Rough figures, taken from calculations and perturbed at random

| Compound | Space group | System | Functional | Remark | Result |
|---|---|---|---|---|---|
| α-quartz SiO2 | P3221 | F on O's site next to a vacancy of Si | approximate hybrid DFT (HSE06) | - | acceptor ionization energy (-1/0) 3.51 eV |
| wurtzite GaN | P63mc | Cd on Ga's site next to Li on Ga's site | approximate hybrid DFT (HSE06) | - | pairing energy ((Cd_Ga–Li_Ga) (q = -2) formed from Cd_Ga (q = -1) + Li_Ga (q = -1), positive if bound) 0.11 eV |
| 4H-SiC | - | defect pair of an interstitial O atom and an interstitial O atom | approximate hybrid DFT (HSE06) | - | pairing energy ((Oᵢ–Oᵢ) (q = 0) formed from Oᵢ (q = 0) + Oᵢ (q = 0), positive if bound) 1.25 eV |
| ZrO₂ | P2₁/c, monoclinic | Alᵢ diffusion, monoclinic, q = +3 | approximate DFT (r2SCAN) | - | migration energy in the (1 0 0) plane 2.45 eV |
| ferroelectric orthorhombic HfO₂ | - | defect pair of Ta incorporated on the Hf sublattice and C incorporated on the O sublattice | approximate hybrid DFT (HSE06) | - | pairing energy ((C_O–Ta_Hf) (q = -1) formed from C_O (q = -2) + Ta_Hf (q = +1), positive if bound) 1.04 eV |
| corundum (Al₂O₃) | - | defect pair of Ge incorporated on the Al sublattice and Ga incorporated on the Al sublattice | approximate hybrid DFT (HSE06) | - | pairing energy ((Ga_Al–Ge_Al) (q = +1) formed from Ga_Al (q = 0) + Ge_Al (q = +1), positive if bound) 0.05 eV |
| β-Ga2O3 | C2/m | Be on Ga's site next to Li on Ga's site | approximate hybrid DFT (HSE06) | - | pairing energy (Fermi energy at mid-gap, positive if bound) -0.58 eV |
| NiSi | Pnma | Cu migration by the vacancy mechanism, orthorhombic, on Ni's site, paired with a vacancy of Ni | approximate DFT (r2SCAN) | - | ΔEm ([0 1 0] direction) 2.56 eV |
| ZrHfO₄ | Pc, monoclinic | defect pair of W incorporated on the Hf sublattice and La incorporated on the Zr sublattice, ordered alloy | approximate hybrid DFT (HSE06) | some electrons of La_Zr–W_Hf(-5) may be the host's own; La_Zr–W_Hf(-5) may not be converged; La_Zr–W_Hf(-7) may not be converged; some electrons of La_Zr–W_Hf(-7) may be the host's own; the host may rearrange around La_Zr–W_Hf(-7) | (-7/-5) charge transition level below the CBM -0.5 eV |
| Si | - | defect pair of substitutional In and substitutional Ga | approximate hybrid DFT (HSE06) | - | pairing energy ((Ga_Si–In_Si) (q = -1) formed from Ga_Si (q = -1) + In_Si (q = 0), positive if bound) 0.33 eV |
| rutile SnO2 | P42/mnm | vacancy of O next to a vacancy of Sn | approximate hybrid DFT (HSE06) | v_O–v_Sn(+2) can rearrange into a lower defect; the host may rearrange around v_O–v_Sn(+2); a lower state of v_O–v_Sn(+2) may be missing; the host may rearrange around v_O–v_Sn(+1); v_O–v_Sn can rearrange into a lower defect | (+1/+2) charge transition level below the CBM 1.16 eV |
| GeO₂ | P4₂/mnm, tetragonal | Kᵢ diffusion, rutile, q = +1 | approximate DFT (r2SCAN) | - | ΔEm ([0 0 1] direction) 0.31 eV |
| ZnO | - | defect pair of a missing Zn atom and Al incorporated on the Zn sublattice | approximate hybrid DFT (HSE06) | - | pairing energy (Fermi energy at the conduction band edge, positive if bound) 1.25 eV |
| β-Si₃N₄ | P6₃/m, hexagonal | defect pair of Al incorporated on the Si sublattice and Al incorporated on the Si sublattice | approximate hybrid DFT (HSE06) | - | pairing energy (neutral pair from neutral constituents, positive if bound) 0.39 eV |
| ZnS | F4̄3m, cubic | S-vacancy-assisted migration of S-site Cl, zinc-blende, q = +1 | approximate hybrid DFT (HSE06) | - | barrier to long-range migration in three dimensions 2.77 eV |
| HfSiO₄ | I4₁/amd, tetragonal | defect pair of B incorporated on the Si sublattice and Al incorporated on the Si sublattice | approximate hybrid DFT (HSE06) | Al_Si–B_Si can rearrange into a lower defect | pairing energy ((Al_Si–B_Si) (q = -2) formed from Al_Si (q = -1) + B_Si (q = -1), positive if bound) -0.36 eV |
| CaF₂ | Fm3̄m, cubic | Snᵢ diffusion, fluorite-type, q = 0 | approximate DFT (r2SCAN) | r2SCAN's barrier changed by -0.34 eV from the smaller supercell to the larger, so it may not be converged in the cell's size | barrier to long-range migration in three dimensions 1.11 eV |
| InGaZnO4 | P2/m | Al on Zn's site next to Li on Zn's site, an ordered alloy | approximate hybrid DFT (HSE06) | - | pairing energy ((Al_Zn–Li_Zn) (q = 0) formed from Al_Zn (q = +1) + Li_Zn (q = -1), positive if bound) 0.18 eV |
| GaAs | - | defect pair of O incorporated on the As sublattice and Mg incorporated on the Ga sublattice | approximate hybrid DFT (HSE06) | - | pairing energy ((Mg_Ga–O_As) (q = 0) formed from Mg_Ga (q = -1) + O_As (q = +1), positive if bound) 1.44 eV |
| bixbyite In₂O₃ | - | defect pair of Ti incorporated on the In sublattice and N incorporated on the O sublattice | approximate hybrid DFT (HSE06) | - | pairing energy (neutral pair from neutral constituents, positive if bound) 1.52 eV |
| MoS2 | P63/mmc | F migration by the interstitial mechanism, bulk 2H, charge -1 | approximate DFT (r2SCAN) | r2SCAN's barrier changed by -0.11 eV from the smaller supercell to the larger, so it may not be converged in the cell's size | migration energy in the (0 0 1) plane 1.32 eV |
| CdTe | - | Cd-vacancy-assisted migration of Cd-site Ti, q = 0 | approximate DFT (r2SCAN) | - | barrier to long-range migration in three dimensions 1.11 eV |
| CuAu-I ordered GaInAs₂ | P4̄m2, tetragonal | defect pair of a missing In atom and Sn incorporated on the In sublattice, ordered alloy | approximate hybrid DFT (HSE06) | Sn_In–v_In can rearrange into a lower defect | (-1/0) charge transition level below the CBM 0.72 eV |
| AlLaO₃ | R3̄c, rhombohedral | Asᵢ diffusion, rhombohedral, q = -1 | approximate DFT (r2SCAN) | r2SCAN's barrier changed by -0.35 eV from the smaller supercell to the larger, so it may not be converged in the cell's size | barrier to long-range migration in three dimensions 0.72 eV |